Calculated results with some random noise added

{"compound": "c-boron nitride", "system": "carbon-magnesium pair (C(N)–Mg(B))", "method": "approximate HSE06 hybrid DFT", "transition level ε(0/−1) measured down from the CBM [eV]": 3.84}
{"compound": "A-lanthanum oxide", "system": "nitrogen-yttrium pair (N(O)–Y(La))", "method": "approximate HSE06 hybrid DFT", "remark": "the host may rearrange around N_O–Y_La(+4); the host may rearrange around N_O–Y_La(+3)", "transition level ε(+4/+3) measured from the VBM [eV]": 1.98}
{"compound": "θ-alumina", "space_group": "C2/m", "system": "magnesium-silicon pair (Mg(Al)–Si(Al))", "method": "approximate HSE06 hybrid DFT", "transition level ε(0/−2) measured from the VBM [eV]": 6.15}
{"compound": "bixbyite yttrium oxide", "space_group": "Ia-3", "system": "oxygen-vacancy-assisted migration of oxygen-site nitrogen, q=+1", "method": "approximate r2SCAN meta-GGA", "three-dimensional migration energy [eV]": 1.3}
{"compound": "fluorite calcium fluoride", "system": "sodium-fluorine pair (Na(Ca)–F(i))", "method": "approximate HSE06 hybrid DFT", "remark": "the host may rearrange around F_i(+1)", "pair binding energy (energy released on pairing) for Na(Ca)^× + F(i)^• → (Na(Ca)-F(i))^• [eV]": 0.47}
{"compound": "silicon", "system": "gold-sodium pair (Au(Si)–Na(i))", "method": "approximate HSE06 hybrid DFT", "pair binding energy (energy released on pairing) for Au(Si)′ + Na(i)^• + e⁻ → (Au(Si)-Na(i))′ [eV]": 1.16}
{"compound": "α-quartz silica", "system": "magnesium-hydrogen pair (Mg(Si)–H(i))", "method": "approximate HSE06 hybrid DFT", "remark": "the host may rearrange around Mg_Si–H_i(+1); the host may rearrange around Mg_Si(0)", "pair binding energy (energy released on pairing) for Mg(Si)^× + H(i)^• → (Mg(Si)-H(i))^• [eV]": 1.73}
{"compound": "2H-MoS2", "space_group": "P63/mmc", "system": "Se on S's site next to Ti on Mo's site", "method": "approximate HSE06 hybrid DFT", "pair binding energy (energy released on pairing) for E_F at the VBM [eV]": -0.23}
{"compound": "gallium nitride", "system": "fluorine-iron pair (F(N)–Fe(Ga))", "method": "approximate HSE06 hybrid DFT", "pair binding energy (energy released on pairing) for F(N)^•• + Fe(Ga)′ → (F(N)-Fe(Ga))^• [eV]": 1.56}
{"compound": "monoclinic hafnium oxide", "system": "lanthanum-hydrogen pair (La(Hf)–H(i))", "method": "approximate HSE06 hybrid DFT", "remark": "the host may rearrange around La_Hf–H_i(+2); the host may rearrange around La_Hf(+1)", "pair binding energy (energy released on pairing) for La(Hf)^• + H(i)^• → (La(Hf)-H(i))^•• [eV]": 0.38}
{"compound": "beta-silicon nitride", "system": "oxygen-phosphorus pair (O(N)–P(Si))", "method": "approximate HSE06 hybrid DFT", "pair binding energy (energy released on pairing) for O(N)^• + P(Si)^• → (O(N)-P(Si))^•• [eV]": -1.39}
{"compound": "antiferrodistortive strontium titanate", "system": "magnesium-sodium pair (Mg(Ti)–Na(Sr))", "method": "approximate HSE06 hybrid DFT", "remark": "sensitive to the host's soft mode; the perfect host can distort, which the reference lacks; the host may rearrange around Mg_Ti–Na_Sr(0); the host may rearrange around Mg_Ti(0)", "pair binding energy (energy released on pairing) for Mg(Ti)^× + Na(Sr)′ + h⁺ → (Mg(Ti)-Na(Sr))^× [eV]": 0.53}
{"compound": "zircon-type hafnium silicate", "system": "aluminum-aluminum pair (Al(Si)–Al(Si))", "method": "approximate HSE06 hybrid DFT", "pair binding energy (energy released on pairing) for E_F at the CBM [eV]": -0.13}
{"compound": "InGaZnO4", "space_group": "P2/m", "system": "vacancy of In next to interstitial H, an ordered alloy", "method": "approximate HSE06 hybrid DFT", "transition level ε(−1/−2) measured down from the CBM [eV]": 1.77}
{"compound": "wurtzite ZnO", "space_group": "P63mc", "system": "Li on Zn's site next to Si on Zn's site", "method": "approximate HSE06 hybrid DFT", "remark": "Li_Zn probably holds its hole too weakly here", "pair binding energy (energy released on pairing) for E_F at midgap [eV]": 1.17}
{"compound": "4H-silicon carbide", "system": "scandium-fluorine pair (Sc(Si)–F(i))", "method": "approximate HSE06 hybrid DFT", "pair binding energy (energy released on pairing) for neutral defects [eV]": 2.85}
{"compound": "ordered zinc-blende SiGe", "space_group": "F-43m", "system": "helium diffusing interstitially, q=0", "method": "approximate r2SCAN meta-GGA", "three-dimensional migration energy [eV]": 0.73}
{"compound": "HZO", "space_group": "Pc", "system": "yttrium-yttrium pair (Y(Zr)–Y(Zr)), atomically ordered alloy", "method": "approximate HSE06 hybrid DFT", "remark": "the host may rearrange around Y_Zr–Y_Zr(+1)", "transition level ε(+1/0) measured from the VBM [eV]": 0.8}
{"compound": "indium phosphide", "system": "fluorine diffusing interstitially, q=-1", "method": "approximate r2SCAN meta-GGA", "three-dimensional migration energy [eV]": 1.08}
{"compound": "aluminum nitride", "system": "lithium-scandium pair (Li(Al)–Sc(Al))", "method": "approximate HSE06 hybrid DFT", "pair binding energy (energy released on pairing) for Li(Al)^× + Sc(Al)^× → (Li(Al)-Sc(Al))^× [eV]": 0.15}
{"compound": "gallium arsenide", "system": "nickel diffusing interstitially, q=+1, unpaired electrons: 1", "method": "approximate r2SCAN meta-GGA", "three-dimensional migration energy [eV]": 0.5}
{"compound": "beta-gallium oxide", "space_group": "C2/m", "system": "nitrogen-vacancy pair (N(O)–V(Ga))", "method": "approximate HSE06 hybrid DFT", "remark": "N_O–v_Ga can rearrange into a lower defect; v_Ga(+1) can rearrange into a lower defect; the host may rearrange around v_Ga(+1); v_Ga can rearrange into a lower defect", "pair binding energy (energy released on pairing) for N(O)^•• + V(Ga)^• → (N(O)-V(Ga))^••• [eV]": 5.95}
{"compound": "zinc telluride", "system": "calcium diffusing interstitially, q=+2", "method": "approximate HSE06 hybrid DFT", "three-dimensional migration energy [eV]": 1.54}
{"compound": "magnesium oxide", "system": "boron diffusing interstitially, q=+3", "method": "approximate r2SCAN meta-GGA", "three-dimensional migration energy [eV]": 2.71}